Estimated by a model fitted to DFT

According to estimated r2SCAN+rVV10, tetragonal Ni2B(101) on cubic BaSe(100) (remark: this method failed a lab check: work of separation) has a work of separation of 1.17 J/m².

At the estimated r2SCAN+rVV10 level, tetragonal Ti4O5(100) on orthorhombic PdP2O6(010) (remark: this method failed a lab check: work of separation) shows a work of separation of 2.07 J/m².

At the estimated r2SCAN+rVV10 level, orthorhombic TaNi3(001) on hexagonal Hf(10-11) shows a work of separation of 4.55 J/m².

At the estimated r2SCAN+rVV10 level, orthorhombic TiGe2(010) on cubic Pd13Te3(111) shows a work of separation of 3.1 J/m².

At the estimated r2SCAN+rVV10 level, hexagonal Co(0001) on orthorhombic YCuS2(001) (remark: this method failed a lab check: work of separation) shows a work of separation of 1.51 J/m².

At the estimated r2SCAN+rVV10 level, hexagonal NiSb(0001) on β-Co(100) shows a work of separation of 3.5 J/m².

According to estimated r2SCAN+rVV10, monoclinic Pt5Se4(001) on rhombohedral Ni3C(10-14) has a work of separation of 2.84 J/m².

At the estimated r2SCAN+rVV10 level, Hf(0001) deposited on HfSi2(111) (C49 type) (remark: this method has passed no lab check, and failed one on pairs that react) shows a work of separation of 4.14 J/m².

According to estimated r2SCAN+rVV10, Fm-3m Ir(111) on Pnma SrCaGe(001) (remark: this method failed a lab check: work of separation) has a work of separation of 2.9 J/m².

According to estimated r2SCAN+rVV10, F-43m ZnS(100) on P-3m1 BaMg2As2(0001) has a work of separation of 1.13 J/m².

According to estimated r2SCAN+rVV10, hexagonal ZnO(0001)B on trigonal ZrSe2(0001) has a work of separation of 0.59 J/m².

According to estimated r2SCAN+rVV10, fcc Cu(111) on orthorhombic GeS(100) (remark: this method failed a lab check: work of separation) has a work of separation of 1.17 J/m².

According to estimated r2SCAN+rVV10, NaCl-type HoAs(100) on cubic FeCo(110) has a work of separation of 2.4 J/m².

At the estimated r2SCAN+rVV10 level, rhombohedral MoB2(10-14) on tetragonal Zr2Ni(110) shows a work of separation of 4.2 J/m².

According to estimated r2SCAN+rVV10, orthorhombic LaGaO3(100) on cubic Na2S(110) has a work of separation of 0.98 J/m².

According to estimated r2SCAN+rVV10, cubic LaS(100) on trigonal CaCd2P2(10-11) (remark: this method failed a lab check: work of separation) has a work of separation of 1.09 J/m².

At the estimated r2SCAN+rVV10 level, orthorhombic YSi(010) on trigonal BaMg2Bi2(0001) (remark: this method failed a lab check: work of separation) shows a work of separation of 1.4 J/m².

According to estimated r2SCAN+rVV10, orthorhombic Pt2Ge3(100) on monoclinic Ni3Sn4(20-1) has a work of separation of 2.2 J/m².

According to estimated r2SCAN+rVV10, B2 ThTe(110) on L12 NbRh3(111) has a work of separation of 3.13 J/m².

At the estimated r2SCAN+rVV10 level, rhombohedral NiS(02-21) on TiSi2(010) (Cmcm) shows a work of separation of 3.12 J/m².

According to estimated r2SCAN+rVV10, orthorhombic Ru2Si(001) on tetragonal Ir3Si(001) has a work of separation of 4.67 J/m².

According to estimated r2SCAN+rVV10, face-centered cubic Pt(111) on L12 ThRh3(110) has a work of separation of 4.09 J/m².

At the estimated r2SCAN+rVV10 level, tetragonal MgF2(110) on orthorhombic BaAu2P4(011) shows a work of separation of 0.51 J/m².

According to estimated r2SCAN+rVV10, body-centered cubic Na(100) on L12 ScRh3(110) has a work of separation of 1.58 J/m².